Wherever a method is named below, the value is a machine-learned estimate of what it would give, not a calculation or measurement. Some random noise has been added.

For the Li interstitial at the Ge(110) face beneath a layer of PtSi (MnP type) (remark: an idealized interface), we find the surrogate r2SCAN segregation energy (minimum dopant energy over interface sites minus its energy within the semiconductor) to be -0.9 eV.
According to surrogate r2SCAN, the interfacial segregation energy (energy at the preferred interface site, taking the semiconductor interior as zero) for the CaBi2/Si(001) heterointerface hosting one Sc atom in an interstitial position (remark: an idealized interface) equals -2.0 eV.
We report the surrogate r2SCAN bulk-to-interface transfer energy (dopant energy at the best interface site minus that in the semiconductor) for the F_i defect at the interface of SiGe(001) with an overlayer of Er (hcp) (remark: an idealized interface) as -4.62 eV.
With the surrogate r2SCAN functional, the segregation energy (dopant energy at the best interface site minus that inside the semiconductor) for H at an interstitial site at the interface that Ge(111) forms with Gd3Si5 (remark: an idealized interface) works out to -1.8 eV.
For a system consisting of the NbIr (relaxed from COD 2310164)/SiGe(001) heterointerface hosting a single Zn atom replacing Si (remark: an idealized interface), the surrogate r2SCAN segregation energy (best interface site versus semiconductor bulk, negative values favour pile-up) is -1.0 eV.
In the surrogate r2SCAN description of the H_i defect at the WSi2 (MoSi2 type)/Ge(001) interface (remark: an idealized interface), the segregation energy is about -1.47 eV.
The table lists the surrogate r2SCAN segregation energy (minimum dopant energy over interface sites minus its energy within the semiconductor) for the H_i defect sitting between the YGe film and the Si(001) surface (remark: an idealized interface) as -1.9 eV.
The table lists the surrogate r2SCAN segregation energy per dopant atom for one B atom in an interstitial position at the CoSi/SiGe(110) interface (remark: an idealized interface) as -3.0 eV.
Within surrogate r2SCAN, the minimum segregation energy (interface minus semiconductor interior, at the most favourable site) for the B_Si substitutional defect located at the SiGe(110)/RhSi boundary (remark: an idealized interface) comes to -0.57 eV.
